Estimates for ideal, clean interfaces

estimated r2SCAN+rVV10 run on Fm-3m Co2MnSi(211)/Cmcm BaPd(111) stack finished: work of separation = 2.3 J/m2
estimated r2SCAN+rVV10 run on I4/mcm Ir3Si(101)/Pna2_1 BeSiN2(010) stack (remark: this method failed a lab check: work of separation) finished: work of separation = 2.8 J/m2
estimated r2SCAN+rVV10 run on F-43m HoAuSn(110)/Pnma SrHfO3(001) stack finished: work of separation = 1.7 J/m2
estimated r2SCAN+rVV10 run on P6_3mc CdSe(11-20)/R-3m Bi2Te2S(0001) stack finished: work of separation = 0.2 J/m2
estimated r2SCAN+rVV10 run on Pm-3m HoMg(110)/Fm-3m Rb2O(110) stack (remark: this method failed a lab check: work of separation) finished: work of separation = 1.3 J/m2
estimated r2SCAN+rVV10 run on P6_3/mmc Ru(0001)/Fd-3m Ge(100) stack (remark: this method failed a lab check: work of separation) finished: work of separation = 3 J/m2
estimated r2SCAN+rVV10 run on P6/mmm LaCu2(10-10) on P21/m ZrTe3(001) finished: work of separation = 1.8 J/m2
estimated r2SCAN+rVV10 run on P4/nmm CuMnAs(100)/Fm-3m Pd(100) stack finished: work of separation = 3.6 J/m2